# Properties predicted by machine learning for possibly hypothetical materials

We ran ML-r2SCAN meta-GGA on ordered Mg<sub>0.5</sub>Cd<sub>0.5</sub>SrO<sub>2</sub> (I-42m, No. 121) and found that its electronic part of the relative permittivity (ε<sub>el</sub>) is 3.67.

We ran ML-HSE06 hybrid DFT on Nb<sub>3</sub>VSb<sub>3</sub>P<sub>3</sub>O<sub>24</sub> (Cm, No. 8) and found that its electronic part of the relative permittivity (ε<sub>el</sub>) is 3.71.

We ran ML-r2SCAN meta-GGA on RbUO<sub>3</sub>Br (P2<sub>1</sub>/m, No. 11) and found that its electronic part of the relative permittivity (ε<sub>el</sub>) is 3.40.

We ran ML-r2SCAN meta-GGA on TlP<sub>2</sub>O<sub>6</sub> (P-31m, No. 162) and found that its electronic part of the relative permittivity (ε<sub>el</sub>) is 3.60.

When ordered SrSe<sub>0.5</sub>S<sub>0.5</sub> (R3m, No. 160) is calculated with ML-HSE06 hybrid DFT, the electronic part of the relative permittivity (ε<sub>el</sub>) is 4.38.

We ran ML-r2SCAN meta-GGA on MgIn3SnP5 (P21) and found that its electronic part of the relative permittivity at the r²SCAN level is 8.9.

When SbAs2PPtSe2S5 (P2_1, no. 4) is calculated with ML-r2SCAN and r2SCAN+rVV10, the electronic part of the relative permittivity (ε<sub>el</sub>) is 8.1.

We ran ML-r2SCAN meta-GGA on YMgPO2N2 (Pnma) and found that its electronic part of the relative permittivity (ε<sub>el</sub>) is 3.91.

We ran ML-r2SCAN meta-GGA on LiGaTi<sub>2</sub>O<sub>6</sub> (C2/m, No. 12) and found that its electronic part of the relative permittivity (ε<sub>el</sub>) is 4.53.

We ran ML-r2SCAN+U on Mg2Sc2O7 (Fd-3m) and found that its electronic part of the relative permittivity (ε<sub>el</sub>) is 4.30.

We ran ML-HSE06 hybrid DFT on double perovskite Sr<sub>2</sub>YbSbO<sub>6</sub> and found that its electronic part of the relative permittivity (ε<sub>el</sub>) is 3.49.

When SrS3 (Aea2) is calculated with ML-HSE06 hybrid DFT, the electronic part of the relative permittivity (ε<sub>el</sub>) is 4.62.